The numbers that follow are not calculations or measurements: all are machine-learned estimates of what the specified method would give. Some random noise has been added.

Using ML-estimated HSE06 hybrid DFT, we find that the E_bind (> 0 is attractive) for neutral defects for a P-on-B substitution complexed with a Ta-on-B substitution (P_B–Ta_B) in h-boron nitride (#194) is 2.3 eV.
Using ML-estimated HSE06 hybrid DFT, we find that the association energy (neutral defects, positive means attraction) for the vacancy-Sb pair (v_Sc–Sb_Sc) in C-type scandium oxide is 6.1 eV.
The ML-estimated HSE06 hybrid DFT value of the binding energy E_b (neutral defects, > 0 is attractive) for a vanadium interstitial neighboring a lanthanum-on-silicon substitution in β-trisilicon tetranitride (P6_3/m, no. 176) is 4.52 eV.
The predicted neutral complex binding energy for a defect pair in ML molybdenum diselenide with one Sb atom in place of a host Mo atom next to one Ag atom adsorbed on the sheet, using ML-estimated HSE06 hybrid DFT, is 2.0 eV.
The defect-pair binding energy for the nearest-neighbour pair of an adsorbed O atom and a single Ag adatom in ML molybdenum ditelluride (remark: all defects neutral), according to ML-estimated HSE06 hybrid DFT, is 1.2 eV.
The value we adopt for the ML-estimated HSE06 hybrid DFT E_bind for neutral defects (> 0 is attractive) of a Be-on-Al substitution paired with Ag in an interstitial position in 2H-AlN is 5.81 eV.
With exchange and correlation described by ML-estimated HSE06 hybrid DFT, the binding energy of the complex for neutral defects (positive means attraction) for a pair made of substitutional barium on the gallium site and interstitial aluminum in zincblende gallium(III) phosphide (F-43m, No. 216) is about 2.6 eV.
For a Si–Ru defect pair (Si_P–Ru_i) in indium phosphide, the binding energy (positive if they attract) (between neutral defects) expected from ML-estimated HSE06 hybrid DFT is 2.0 eV.
In ML-estimated HSE06 hybrid DFT, the Eb (isolated defects minus complex) for neutral defects associated with a complex of a cobalt-on-hafnium substitution and a bismuth-on-hafnium substitution in o-hafnium(IV) oxide (Pca21) is about 4.5 eV.
With exchange and correlation described by ML-estimated HSE06 hybrid DFT, the binding energy (positive if they attract) (between neutral defects) for interstitial Hf next to interstitial Mo in zinc-blende GaSb (F-43m) is 0.99 eV.
As for a complex of a native oxygen interstitial and aluminum replacing magnesium (Oᵢ–Al_Mg) in MgO, the binding energy (positive if they attract) (between neutral defects) with ML-estimated HSE06 hybrid DFT comes out at about 4.4 eV.
Estimated binding energy Eb (> 0 is attractive) for neutral defects for a P atom occupying a Cd lattice site complexed with a Nb atom occupying a Cd lattice site in cubic cadmium(II) telluride (ML-estimated HSE06 hybrid DFT): 1.3 eV.
According to ML-estimated HSE06 hybrid DFT, the binding energy for a single Fe adatom as a nearest neighbour of the Pd adatom in ML molybdenum disulfide (remark: all defects neutral) equals 1.7 eV.
With the ML-estimated HSE06 hybrid DFT functional, the neutral-pair binding energy for Nb substituting for Te directly beside In occupying one Te site in ML molybdenum ditelluride works out to 0.8 eV.
